ML estimates for possibly hypothetical materials:

orthorhombic AlPt₄Sc₂Sn in Amm2, no. 38
functional: ML-r2SCAN meta-GGA
ρλ product along the best axis: 13.3 ×10⁻¹⁶ Ω m²

orthorhombic MnSiTh in Pnma, no. 62
functional: ML-r2SCAN meta-GGA
ρλ product along the best axis: 30.5 ×10⁻¹⁶ Ω m²

monoclinic Ir₂NbTe₆ in C2/m, no. 12
functional: ML-r2SCAN+rVV10
ρλ product along the best axis: 24.1 ×10⁻¹⁶ Ω m²

rhombohedral AlNb₆Ti in R3̄m, no. 166
functional: ML-r2SCAN meta-GGA
ρλ product along the best axis: 8.9 ×10⁻¹⁶ Ω m²